Estimates, from a fitted model

Columns: ML-estimated formation enthalpy [eV/at.]; ML-estimated rigidity modulus [GPa]
LiSe2ClO3, -1.1, 13.0
GdO3Yb, -3.8, 71
RbSe₂, -0.74, 7.3
iridium sesquiselenide, -0.37, 64
CsSiBr₅, -1.4, 4.46
Sr₂GeH₂O₅, -2.3, 31.6
OsMg₂, -0.03, 46.8
AsGe₂, -0.03, 34.9
LaNb3O9, -3.1, 78
NiGeN₂, -0.08, 117
Ti₀.₆₃Ge₃.₃₇ [No. 223], -0.19, 61
CdAl₂Sb₄O₁₀, -2.0, 29.4
C6Br6, 0.10, 6.4
Sr₀.₀₉₂Co₂.₂₀₂Ni₀.₇O₄, -1.4, 69
Ba₃La, 0.02, 6.9
CaHF, -2.5, 38.8
potassium hexafluoroplumbate(IV), -2.6, 11.7
Cu₄.₃Mn₀.₇TeO₆, -1.0, 28.7
sodium hexachlorotitanate(IV), -1.9, 7.8
BiGd₄, -0.55, 26.0
ordered Li₀.₂₅Na₀.₇₅FeF₄, -2.7, 25.3
ScEu₁₅O₂₄, -3.5, 57
MoMn₂O₄, -2.0, 44.0
Ir₆Co₂Lu₆Tm₂O₂₇, -2.4, 63
ZrZn₂O₄, -2.7, 62
Cs2LiLuBr6, -2.2, 9.7
SmNaO₂ [No. 14], -3.0, 52
LuRbCs₂Br₆, -2.2, 7.3
LaBr₃O₁₀, -0.63, 16.6
thulium disulfide, -1.9, 48.5
Co5P4, -0.54, 96
Ni₁.₉Cd₀.₁MnSn, -0.29, 43.5